Estimates, from a fitted model

# ML-estimated Debye temperature [kelvin]; ML-estimated average atomic volume [Å³ per atom]; ML-estimated thermal conductivity [W m⁻¹ K⁻¹]; ML-estimated bulk modulus [gigapascals]
Cu4CdLa [F-43m], 259 16.8 23.3 90
Hf5Sn3S, 256 20 7.0 127
V2B3PtSe, 468 11.4 8.6 184
Sc0.18Zr0.82Al3, 544 17.4 29.1 102
La2Al, 194 30 5.7 43.2
IrBiCa2O6, 363 13.0 2.21 138
Pt4Ga4Ca3, 236 19.8 16.5 102
LuNiGe0.06Sn0.94, 279 19.2 17.4 106